Estimates for ideal, clean interfaces

CuZn(110) on GeO2(110) (rutile structure) was studied in ML-estimated r²SCAN+rVV10 (remark: this method failed a lab check: a work of adhesion's change between two substrates), where its work of separation W_sep equals 1.11 J m⁻².
Within ML-estimated r²SCAN+rVV10, BaMoO4(001) on a ZnAl2O4(100) substrate is found to have a work of separation W_sep of 1.95 J m⁻².
Nb3B2(111) on a Ti3InN(110) substrate was studied in ML-estimated r²SCAN+rVV10, where its work of separation W_sep equals 4.69 J m⁻².
Within ML-estimated r²SCAN+rVV10, Co2AlSi2(01-11) on an YSe(100) substrate is found to have a work of separation W_sep of 1.73 J m⁻².
Within ML-estimated r²SCAN+rVV10, ZrIr3(100) on a PtP2(110) substrate (remark: this method failed a lab check: work of separation) is found to have a work of separation W_sep of 4.25 J m⁻².
Within ML-estimated r²SCAN+rVV10, HoAs(100) on a NiAl(110) substrate is found to have a work of separation W_sep of 1.55 J m⁻².
Within ML-estimated r²SCAN+rVV10, Nb3Pt(111) on a HfMo2(100) substrate is found to have a work of separation W_sep of 4.86 J m⁻².
P-3m1 TiSe2(0001) on P63/mmc V2AlC(0001) was studied in ML-estimated r²SCAN+rVV10, where its work of separation W_sep equals 2.4 J m⁻².
Os(10-11) on a Na3Sb(0001) substrate was studied in ML-estimated r²SCAN+rVV10 (remark: this method failed a lab check: work of separation), where its work of separation W_sep equals 1.48 J m⁻².
Within ML-estimated r²SCAN+rVV10, PaAs2(001) on an YGe3(010) substrate is found to have a work of separation W_sep of 1.85 J m⁻².
Within ML-estimated r²SCAN+rVV10, CoAl(110) on TaC(110) (rock salt structure) (remark: this method has passed no lab check, and failed one on pairs that react) is found to have a work of separation W_sep of 4.15 J m⁻².
Within ML-estimated r²SCAN+rVV10, Zr3AlN(021) on a V3B2(100) substrate is found to have a work of separation W_sep of 4.23 J m⁻².